Rough figures, taken from calculations and perturbed at random

| formula | space group | case | theory | remark | result |
|---|---|---|---|---|---|
| ZrSiO4 | I41/amd | complex of a vacant oxygen site and a H_i interstitial | approximate HSE06 | - | transition level above valence band (-2/-3) 5.77 eV |
| diamond | - | Si-on-C substitution in the first coordination shell of Be occupying one C site | approximate HSE06 | - | binding energy for all-neutral constituents 2.66 eV |
| wurtzite GaN | - | Fe atom occupying a Ga site paired with an In atom occupying a Ga site | approximate HSE06 | - | association energy for Fe_Ga(-1) + In_Ga(0) → Fe_Ga–In_Ga(-1) -0.2 eV |
| α-Al2O3 | - | 1NN complex of a single Mg atom replacing Al with a single Al vacancy | approximate HSE06 | Mg_Al–v_Al can rearrange into a lower defect | position of the -2/-3 level above the VBM 1.94 eV |
| baddeleyite-type HfO2 | - | S_O-V_O complex | approximate HSE06 | a level of S_O–v_O may be missing | energy of the +2/+1 transition above the valence band top 3.92 eV |
| zinc-blende GaAs | - | single Cu atom replacing Ga immediately neighbouring one S atom in place of a host As atom | approximate HSE06 | - | complex binding energy for total charge -1 1.22 eV |
| β-Ga2O3 | - | Ti on the Ga sublattice directly beside substitutional Be on the Ga site | approximate HSE06 | the host may rearrange around Be_Ga–Ti_Ga(+2) | binding energy with the Fermi level at the host's own trapped hole's level 0.06 eV |
| rock-salt MgO | - | nearest-neighbor pair of a vacancy on the O site and substitutional Sc on the Mg sublattice | approximate HSE06 | - | binding energy associated with Sc_Mg(0) + v_O(0) → Sc_Mg–v_O(0) 0.54 eV |